Neither calculated nor measured, every value below is a machine-learned model's estimate of what the named method would find. Some random noise has been added.

With exchange and correlation described by ML-HSE06, the binding energy Eb for neutral defects (energy cost of separating the pair) for the Zr–O complex (Zr_Ge–O_i) in diamond-cubic Ge (No. 227) is 1.82 eV.
Here the work of adhesion (energy per area to part the interface into relaxed surfaces, leaving the impurity where the energy is lower) for an interface holding an amount of Mg equivalent to 1.23 ML between In(101) and SrO(001) (remark: not checked against measurements) is given by ML-r²SCAN as about 0.9 J m-2.
According to ML-r²SCAN, the dopant segregation energy (positive if the dopant prefers the semiconductor interior to every interface site) for an interface between RhGe and Si(001) containing the Na interstitial (remark: an idealized interface) equals -2.7 eV.
ML-HSE06 | the complex formed by a substitutional Cd impurity at the Be site and an interstitial Au atom in wurtzite BeO (P6₃mc, hexagonal) | binding energy (positive if they attract) (between neutral defects) | 1.15 eV
The short answer is that the ML-HSE06 E$_{b}$ (energy cost of separating the pair) for neutral pair from neutral constituents for a defect pair of Co at an interstitial site and a Re atom occupying a Zr lattice site (Co$_{i}$–Re$_{Zr}$) in baddeleyite (zirconium oxide) is about 4.14 eV.
The ML-r²SCAN value of the relaxed separation work (lower of the values for leaving the impurity on the film or on the substrate) for the Rh(111)/VN(001) interface with 4.3 atoms/nm² of S (remark: not checked against measurements) is about 0.6 J m-2.
With the ML-r²SCAN functional, the segregation energy per dopant atom for one Mo atom in an interstitial position at the interface that Ge(110) forms with RhSi (remark: an idealized interface) works out to -3.10 eV.
If you need the relaxed work of separation for W(110) in contact with NbC(110) across an interface containing Al at 0.75 monolayer coverage (remark: not checked against measurements), ML-r²SCAN gives about 3.0 J m-2.
Using ML-HSE06, we find that the binding energy (isolated defects minus complex) for neutral pair from neutral constituents for the Va(O)-Pd(Ti) associate in rutile TiO2 is about 3.2 eV.
Evaluating the dopant segregation energy (best interface site relative to the semiconductor interior, negative if the interface is preferred) for the Na_i defect at the plane of contact between Zn and Si(001) (remark: an idealized interface) with ML-r²SCAN gives about -2.4 eV.
Our ML-HSE06 estimate of the binding energy of the added interstitial for the complex formed when one Au atom in an interstitial position joins a vacancy with two Sn on neighbouring lattice sites in diamond cubic Si (remark: all defects neutral) is 4.2 eV.
The bulk-to-interface transfer energy (dopant energy at the best interface site minus that in the semiconductor) that ML-r²SCAN assigns to a substitutional P atom in the interfacial region of Ta5B6/Si(110) (remark: an idealized interface) is about -1.13 eV.
If you need the binding energy (positive if they attract) (between neutral defects) for the Sb_{Ge}–Ta_{i} complex in zinc-blende SiGe (an ordered alloy), ML-HSE06 gives about 0.5 eV.
Within the ML-HSE06 approximation, the attachment energy (one extra neutral interstitial joining a neutral cluster, positive if bound) for diamond cubic Si (Fd-3m) containing a single Ni interstitial attached to a cluster of three Ge substituted next to a vacancy takes the value 3.6 eV.
In the case of a vacant site bordered by one B and one S in substitutional positions in diamond-cubic Ge (Fd-3m), the total binding energy (neutral cluster relative to all its separate neutral parts, positive if bound) from ML-HSE06 is about 2.5 eV.
